# Surrogate-model predictions for possibly hypothetical materials (not simulated directly)

* TcSePo (P63mc, hexagonal): ML-r2SCAN+rVV10 and r2SCAN polaron-renormalized electron effective mass 0.88 m_0
* sodium yttrium pyrophosphate (NaYP2O7) (P21, monoclinic): ML-r²SCAN polaron-renormalized electron effective mass 1.09 m_0
* AgCu3P8 (Pc, monoclinic): ML-r²SCAN polaron-renormalized electron effective mass 0.400 m_0
* PtAc2SrO5 (P4/mbm, tetragonal): ML-r²SCAN polaron-renormalized electron effective mass 1.26 m_0
* SrAgP (P63/mmc): ML-r2SCAN+rVV10 and r2SCAN polaron-renormalized electron effective mass 0.298 m_0
* Li12Be4Te7S3 (P-4m2): ML-r²SCAN polaron-renormalized electron effective mass 0.56 m_0
* HfGa2O5 (P21/c, monoclinic): ML-r²SCAN polaron-renormalized electron effective mass 0.49 m_0
* SiN2 (Pa-3, cubic): ML-r²SCAN polaron-renormalized electron effective mass 1.04 m_0
* LaYO2Se (P21/m): ML-r²SCAN polaron-renormalized electron effective mass 1.63 m_0
* Pa3AgO8 (Immm, orthorhombic): ML-r²SCAN polaron-renormalized electron effective mass 9.9 m_0
* AlLaC6N6 (P63/mmc, hexagonal): ML-r²SCAN polaron-renormalized electron effective mass 2.96 m_0
* YCoC6Ge6 (P63/mmc, hexagonal): ML-r²SCAN polaron-renormalized electron effective mass 0.58 m_0
* SnBaAs2 (C2/c, monoclinic): ML-r2SCAN+rVV10 and r2SCAN polaron-renormalized electron effective mass 0.324 m_0
* wurtz-stannite CdLi2GeO4: ML-r²SCAN polaron-renormalized electron effective mass 0.48 m_0
* LaSF (P63/mmc): ML-r²SCAN polaron-renormalized electron effective mass 0.92 m_0
* SnCs8As4 (Fd-3m, cubic): ML-r2SCAN+rVV10 and r2SCAN polaron-renormalized electron effective mass 0.266 m_0